README: all listed values are machine-learned estimates of what the stated method would give and should not be cited as calculations or measurements. Some random noise has been added.

The interface segregation energy (referenced to the dopant inside the semiconductor, negative if the best interface site attracts it) for Se on the Ge sublattice placed at the Ru-on-Ge(111) interface (remark: an idealized interface), according to estimated r2SCAN, is about -2.6 eV.
Based on estimated r2SCAN, the interfacial dopant segregation energy for the Zr interstitial at the interface between ScGe and SiGe(001) (remark: an idealized interface) is estimated at about -1.6 eV.
The estimated r2SCAN prediction for the bulk-to-interface transfer energy (dopant energy at the best interface site minus that in the semiconductor) of a single Pt interstitial at the interface of LaGe (relaxed from COD 7222537) on Si(001) (remark: an idealized interface) is about -2.2 eV.
The estimated r2SCAN prediction for the solute segregation energy (energy with the dopant at its preferred interface site less that with it in the semiconductor) of Li at an interstitial site sitting between the Eu film and the Si(001) surface (remark: an idealized interface) is -1.0 eV.
For reference, the estimated r2SCAN segregation energy (best interface site versus semiconductor bulk, negative values favour pile-up) for one N atom in place of a host Si atom where RhGe meets Si(001) (remark: an idealized interface) is about -2.05 eV.
For the segregation energy per dopant atom for the HfGe2/Si(110) interface with Co at an interstitial site (remark: an idealized interface), the estimated r2SCAN value is -2.3 eV.
Our estimated r2SCAN estimate of the segregation energy per dopant atom for substitutional Se on the Si site at the interface of NbAu2 on Si(111) (remark: an idealized interface) is -1.01 eV.
For a system consisting of the C interstitial at an interface site in the GdSi (FeB type)/Si(110) stack (remark: an idealized interface), the estimated r2SCAN dopant segregation energy is -3.2 eV.
Next is one Cr atom in an interstitial position at the interface between TaGe2 and Si(001) (remark: an idealized interface), where estimated r2SCAN puts the segregation energy per dopant atom at about -2.05 eV.
The energy of segregation (dopant at the optimal interface site minus dopant in the semiconductor) that estimated r2SCAN assigns to substitutional Bi on the Si site at the Si(110) face beneath a layer of IrO2 (remark: an idealized interface) is -1.1 eV.
Question: For interstitial Mo at the interface of NbH2 on Si(110) (remark: an idealized interface), what is the best-site segregation energy (interface minus semiconductor interior) in estimated r2SCAN? Answer: about -2.01 eV.
The table lists the estimated r2SCAN segregation energy (dopant energy at the best interface site minus that inside the semiconductor) for the O interstitial at the interface between Mo3Si and Si(110) (remark: an idealized interface) as -0.7 eV.
Result for the amorphous Y2O3/Si(001) interface with the S-on-Si substitution (remark: an idealized interface; a learned potential made the glass), estimated r2SCAN level, best-site segregation energy: -0.85 eV.
The estimated r2SCAN result for the interface segregation energy (lowest-energy interface site minus semiconductor bulk site) of the Nb_i defect at the NbO/Ge(111) interface (remark: an idealized interface) is -4.3 eV.
Modelling Sb occupying one Si site at the PdSn4/Si(110) interface (remark: an idealized interface) with estimated r2SCAN, one finds that the minimum segregation energy (interface minus semiconductor interior, at the most favourable site) is about -1.1 eV.
The estimated r2SCAN data give the bulk-to-interface segregation energy for the Bi/Si(111) heterointerface hosting a substitutional Mg atom (remark: an idealized interface) as about -1.49 eV.
Our estimated r2SCAN estimate of the interface segregation energy for the Ti_i defect at the junction of amorphous Al0.8Y0.2O1.5 and Ge(001) (remark: an idealized interface; a learned potential made the glass) is -3.01 eV.
The estimated r2SCAN interfacial dopant segregation energy for one Nb atom in an interstitial position sitting between the CoSi film and the SiGe(110) surface (remark: an idealized interface) is about -2.70 eV.
